{"formula": "P42/mnm TiO2(100) on I41/amd TiO2(112)", "xc": "ML-r2SCAN+rVV10", "interface dipole Δ [eV]": 0.0}
{"formula": "ZnSe(110) (F4̄3m)/GdTaO₄(001) (P2/c) interface", "xc": "ML-r2SCAN+rVV10", "interface dipole Δ [eV]": 0.4}
{"formula": "NaI(110) (Fm3̄m)/ZnF₂(100) (P4₂/mnm) interface, coincidence cell 3", "xc": "ML-r2SCAN+rVV10", "interface dipole Δ [eV]": -1.0}
{"formula": "BaBr₂(100) (Pnma)/AlF₃(011̄2) (R3̄c) interface", "xc": "ML-r2SCAN+rVV10", "interface dipole Δ [eV]": -1.6}
{"formula": "Pnma Co2Si(100) on Pnma Sr2Sn(100)", "xc": "ML-r2SCAN+rVV10", "interface dipole Δ [eV]": 2.0}
{"formula": "NaCl(100) (Fm3̄m)/ZnSiN₂(100) (Pna2₁) interface", "xc": "ML-r2SCAN+rVV10", "interface dipole Δ [eV]": -1.5}
{"formula": "PbF₂(110) (Fm3̄m)/MoTe₂(0001) (P6₃/mmc) interface", "xc": "ML-r2SCAN+rVV10", "interface dipole Δ [eV]": 0.0}
{"formula": "AuSn₄(010) (Ccce)/SrTe(100) (Fm3̄m) interface", "xc": "ML-r2SCAN+rVV10", "interface dipole Δ [eV]": 0.8}
{"formula": "P63/mmc ZrNi3(10-10) on F-43m AlP(110)", "xc": "ML-r2SCAN+rVV10", "interface dipole Δ [eV]": -0.1}
{"formula": "Ta₂GaC(0001) (P6₃/mmc)/Sb₂S₃(100) (Pnma) interface", "xc": "ML-r2SCAN+rVV10", "interface dipole Δ [eV]": 0.1}
{"formula": "SrZn₂P₂(0001) (P3̄m1)/CdCl₂(0001) (R3̄m) interface", "xc": "ML-r2SCAN+rVV10", "interface dipole Δ [eV]": 0.4}
{"formula": "ZrRu(110) (Pm3̄m)/Bi₂Sn₂O₇(110) (Fd3̄m) interface", "xc": "ML-r2SCAN+rVV10", "interface dipole Δ [eV]": 0.0}